{"formula": "ScBi₂O₄Cl", "sg": "No. 123", "case": "at a temperature of 300 K", "xc": "ML-r²SCAN", "median relaxation time τ of the heat carriers [ps]": 10.4}
{"formula": "AgMnP", "sg": "No. 129", "case": "at a temperature of 300 K", "xc": "ML-r2SCAN+rVV10", "median relaxation time τ of the heat carriers [ps]": 5.8}
{"formula": "RbFeP", "sg": "No. 129", "case": "at a temperature of 300 K", "xc": "ML-r2SCAN+rVV10", "median relaxation time τ of the heat carriers [ps]": 14.9}
{"formula": "Sc₂GeO₅", "sg": "No. 63", "case": "at a temperature of 300 K", "xc": "ML-r²SCAN", "median relaxation time τ of the heat carriers [ps]": 9.7}
{"formula": "LaLiOSe", "sg": "No. 129", "case": "at a temperature of 300 K", "xc": "ML-r²SCAN", "median relaxation time τ of the heat carriers [ps]": 9.7}
{"formula": "MgIn₄PbS₈", "sg": "No. 160", "case": "at a temperature of 300 K", "xc": "ML-r²SCAN", "median relaxation time τ of the heat carriers [ps]": 24.9}
{"formula": "AuSbS₂", "sg": "No. 9", "case": "at a temperature of 300 K", "xc": "ML-r²SCAN", "median relaxation time τ of the heat carriers [ps]": 13.3}
{"formula": "NiPd(BO3)2", "sg": "R-3", "case": "at 300 K", "xc": "ML-r2SCAN+U", "median relaxation time τ of the heat carriers [ps]": 16.8}